ML estimates for real and hypothetical materials (not calculations).

With ML-r²SCAN+rVV10, we obtain for amorphous Ta-Ca-H-O (15 at.% Ca, 8 at.% H and 7 at.% O, balance Ta, 2.040 g/cc) (remark: a learned potential made the glass) a ΔE_form of -0.02 eV/atom.
With ML-r²SCAN+rVV10, we obtain for amorphous Ta61Co20Bi19 oxide (remark: a learned potential made the glass) a ΔE_form of -2.64 eV/atom.
Calculations on amorphous Si-As-Ge-Se (31 at.% As, 19 at.% Ge and 16 at.% Se, balance Si) with ML-r²SCAN+rVV10 (remark: a learned potential made the glass) yield a ΔE_form of 0.01 eV/atom.
With ML-r²SCAN+rVV10, we obtain for amorphous IZO (Zn:In = 91:9) (remark: a learned potential made the glass) a ΔE_form of -1.54 eV/atom.
With ML-r²SCAN+rVV10, we obtain for amorphous Sb-Se-Ag (34 at.% Se and 13 at.% Ag, balance Sb) (remark: a learned potential made the glass) a ΔE_form of -0.02 eV/atom.
With ML-r²SCAN+rVV10, we obtain for amorphous Ba83Sr17 oxide (remark: a learned potential made the glass) a ΔE_form of -2.72 eV/atom.
With ML-r²SCAN+rVV10, we obtain for amorphous (Sn0.72Si0.18Hf0.1)O2 (remark: a learned potential made the glass) a ΔE_form of -2.11 eV/atom.
Calculations on amorphous Mg-Si (46 at.% Si, balance Mg) with ML-DFT-r2SCAN (remark: a learned potential made the glass) yield a ΔE_form of 0.00 eV/atom.
With ML-r²SCAN+rVV10, we obtain for amorphous Al26.3Hf14.8O38.9N20 (remark: a learned potential made the glass) a ΔE_form of -2.70 eV/atom.
Calculations on amorphous P83Si17 oxide with ML-r²SCAN+rVV10 (remark: a learned potential made the glass) yield a ΔE_form of -2.32 eV/atom.
With ML-r²SCAN+rVV10, we obtain for amorphous SiB0.963C1.185N0.556 (2.470 g/cc) (remark: a learned potential made the glass) a ΔE_form of -0.06 eV/atom.
Calculations on amorphous SiN1.128 (2.572 g/cc) with ML-r²SCAN+rVV10 (remark: a learned potential made the glass) yield a ΔE_form of -0.90 eV/atom.